Al2Hf2O7 [Pba2, #32]
functional: ML-B3LYP
estimated electronic band gap: 6.51 eV